Approximate values: calculated results with some random noise added.

[approximate HSE06] The ΔE (interstitial in Ge bulk minus main interface site) for Br_i at the Ge/Si(111) heterointerface (sheet concentration of 1.95×10¹⁴ atoms/cm²) (remark: another sort of site lies lower) is 0.0 eV.
As for interstitial lithium at the interface of silicon grown on (001)-oriented Si0.75Ge0.25 (sheet concentration of 1.66×10¹⁴ atoms/cm²) (remark: the alloy is an ordered stand-in), the ΔE (interstitial in Si bulk minus main interface site) with approximate HSE06 comes out at 0.08 eV.
Approximate r2SCAN puts the ΔE (substituting for Si in bulk Si0.75Ge0.25, relative to the main interface site) for Se incorporated on Ge or Si sites at the boundary between the Si0.75Ge0.25 layer and the underlying Si(001) (sheet concentration of 1.69×10¹⁴ atoms/cm²) (remark: the alloy is an ordered stand-in) at about 0.1 eV.
The ΔE (interstitial in Si bulk minus main interface site) obtained with approximate HSE06 for Br as an interstitial at the interface of Si on Si0.75Ge0.25(001) (1.66×10¹⁴ per cm²) (remark: the alloy is an ordered stand-in) is about 0.01 eV.
The short answer is that the approximate r2SCAN ΔE (substituting for Ge in bulk Si0.5Ge0.5, relative to the main interface site) for As in place of Ge or Si at the interface of Si0.5Ge0.5 on Si(111) (1.95×10¹⁴ per cm²) (remark: the alloy is an ordered stand-in) is 0.10 eV.
In this work, the energy at the Ge site in the second atomic layer of Si0.5Ge0.5 relative to the main interface site for substitutional As on Ge or Si sites at the Si0.5Ge0.5/Ge(001) interface (sheet concentration of 1.55×10¹⁴ atoms/cm²) (remark: the alloy is an ordered stand-in) at the approximate r2SCAN level is -0.03 eV.
Note that the approximate HSE06 energy at the Si site in the second atomic layer of Si0.75Ge0.25 relative to the main interface site for the Si-on-Si0.75Ge0.25(001) heterojunction with N incorporated on an interfacial Ge or Si lattice site (sheet concentration of 1.66×10¹⁴ atoms/cm²) (remark: another sort of site lies lower; the alloy is an ordered stand-in; a nearly equal site gives another shift) is -0.01 eV.
This section concerns the AlAs/GaAs(001) heterojunction with an interfacial N_As defect (sheet concentration of 1.56×10¹⁴ atoms/cm²), whose relative energy ΔE (substituting for As in GaAs atomic layer 7, main interface site = 0) in approximate r2SCAN is about 1.2 eV.
The table lists the approximate r2SCAN ΔE (substituting for Ge in bulk Si0.5Ge0.5, relative to the main interface site) for Mg incorporated on Ge or Si sites at the boundary between the Si0.5Ge0.5 layer and the underlying Si(111) (sheet concentration of 1.95×10¹⁴ atoms/cm²) (remark: the alloy is an ordered stand-in) as 0.0 eV.
The short answer is that the approximate r2SCAN energy on the In site in the fourth atomic layer of In0.5Ga0.5As relative to the main interface site for germanium incorporated on aluminum, gallium or indium sites at the interface between In0.5Al0.5As and the In0.5Ga0.5As(001) substrate (sheet concentration of 1.44×10¹⁴ atoms/cm²) is 0.00 eV.
Evaluating the energy of the substitutional solute in the first atomic layer on the Ge side, relative to the primary interface site for the GaAs/Ge(110) heterojunction with Be replacing an interfacial Ge atom (sheet concentration of 1.46×10¹⁴ atoms/cm²) with approximate r2SCAN gives 0.1 eV.
Approximate r2SCAN energy with respect to the main interfacial site when replacing Si in the silicon interior for Ge on (110) Si with P substitution for either Ge or Si at the interface (sheet concentration of 1.59×10¹⁴ atoms/cm²): -0.03 eV.
For Li as an interstitial at the interface of Si0.5Ge0.5 on Si(111) (1.95×10¹⁴ per cm²) (remark: the alloy is an ordered stand-in), we find the approximate HSE06 ΔE (interstitial in Si bulk minus main interface site) to be about 0.0 eV.
